Neural-network predictions for real and hypothetical materials (not first-principles results).

With ML-r2SCAN with HSE06 band edges, we obtain for Ir$_2$Si in contact with ZnSe(110) (remark: this method failed a lab check) an n-SBH of 0.96 eV.
Calculations on In4Te2S in R-3m with ML-hybrid DFT (HSE06) yield an estimated bandgap energy of 0.00 eV.
Calculations on TcCCl$_7$ in P2$_1$/c with ML-r2SCAN+rVV10 yield an estimated bandgap energy of 1.53 eV.
With ML-DFT (r2SCAN), we obtain for AuMg on an amorphous HfSiO$_4$ substrate (remark: a learned potential made the glass) an unrelaxed W$_{ad}$ of 1.37 J/m².
Calculations on amorphous silicon yttrium oxynitride (Si$_{0.65}$Y$_{0.35}$O$_{1.195}$N$_{0.42}$) with an ML model of a learned potential yield a mass density ρ$_m$ of 3.60 g/cm³.
Calculations on the Nb$_{Ti}$ defect in TiSnO$_3$ in P2$_1$/m with ML-hybrid DFT (HSE06) (remark: further charges may be stable) yield a (+/0) charge transition level above the VBM of 2.19 eV.
Calculations on the Mn$_{Al}$ defect in Al$_4$TiO$_8$ in C2/m with ML-hybrid DFT (HSE06) (remark: further charges may be stable) yield a (+/0) charge transition level above the VBM of 1.74 eV.
With ML-DFT (r2SCAN), we obtain for a neutral S vacancy in PbZr15S32 in P-4m2 (S-rich) a formation enthalpy of 0.46 eV.
Calculations on Li$_3$SnIrCl$_8$ in Imma with ML-r2SCAN+rVV10 yield a hole effective mass of 2.35 m₀.
Calculations on BiScNbO$_6$ in P4$_2$nm with ML-DFT (r2SCAN) yield an estimated bandgap energy of 0.00 eV.
Calculations on the Cu$_2$CdSiS$_4$(010) (Pmn2$_1$)/Bi$_2$O$_2$Te(103) (I4/mmm) interface with ML-r2SCAN+rVV10 (remark: this method failed a lab check) yield an ideal work of separation of 0.49 J/m².
With ML-r2SCAN+rVV10, we obtain for amorphous Zr80Nb20 oxynitride with 32% N (remark: a learned potential made the glass) a Young's modulus of 147 GPa.